# Predictions of a model fitted to DFT for materials that may not exist

crystal	space group	case	method	remark	result
Ba2SeF2	I4/mmm	Br on Se's site, in the growth that favours it most	ML-r2SCAN with HSE06 band edges	further charges may be stable	midgap formation energy -0.86 eV
LuScAl2O6	Pmc21	interstitial H, in the growth that favours it most	ML-r2SCAN with HSE06 band edges	further charges may be stable	midgap formation energy 2.07 eV
Sr2Mg2O2SeS	P3m1	vacancy on the Sr sublattice, in the growth environment that most promotes this defect	ML-r2SCAN with HSE06 band edges	further charges may be stable	midgap formation energy 2.20 eV
Li4Ca2MgSi2N6	C2/m	Pd replacing Mg, in the growth environment that most promotes this defect	ML-r2SCAN with HSE06 band edges	further charges may be stable	midgap formation energy 2.38 eV
CaZnSi2O6	C2/c	Cl on O's site, in the growth that favours it most	ML-r2SCAN with HSE06 band edges	further charges may be stable	midgap formation energy 1.89 eV
CAgOS	P4/nmm	O vacancy, in the growth that favours it most	ML-r2SCAN with HSE06 band edges	further charges may be stable	midgap formation energy 1.49 eV
Sc3RhO6	R-3	Mg replacing Sc	an ML model of the study of a defect (r2SCAN, against HSE06's band edges, with one trapped carrier's self-interaction removed)	further charges may be stable	defect formation energy at mid-gap under the most favorable growth conditions -0.31 eV
CdSnSbP	Cc	Ag replacing Cd	an ML model of the study of a defect (r2SCAN+rVV10, against HSE06's band edges)	further charges may be stable	defect formation energy at mid-gap under the most favorable growth conditions 0.72 eV
barium magnesium tungstate	Fm-3m	Al replacing Mg, in the growth environment that most promotes this defect	ML-r2SCAN with HSE06 band edges	further charges may be stable	midgap formation energy -0.83 eV
CaZrV2O8	I-4m2	Ge replacing Zr, in the growth environment that most promotes this defect	ML-r2SCAN with HSE06 band edges	further charges may be stable	midgap formation energy 2.73 eV
silver aluminum disulfide	I-42d	O replacing S, in the growth environment that most promotes this defect	ML-r2SCAN with HSE06 band edges	further charges may be stable	midgap formation energy 1.25 eV
low-pressure magnesium boronitride	-	C replacing N, in the growth environment that most promotes this defect	ML-r2SCAN with HSE06 band edges	further charges may be stable	midgap formation energy 1.46 eV
AgScP2S6	P-31c	F replacing S, in the growth environment that most promotes this defect	ML-r2SCAN+rVV10 with HSE06 band edges	further charges may be stable	midgap formation energy 1.40 eV
SrAl2O4	Imma	Li on Sr's site, in the growth that favours it most	ML-r2SCAN with HSE06 band edges	further charges may be stable	midgap formation energy 0.68 eV
aluminium nitride	Fm-3m	H interstitial, in the growth environment that most promotes this defect	ML-r2SCAN with HSE06 band edges	further charges may be stable	midgap formation energy 3.97 eV
Ga2(CN2)3	R-3c	native Ga interstitial, in the growth environment that most promotes this defect	ML-r2SCAN with HSE06 band edges	further charges may be stable	midgap formation energy 2.00 eV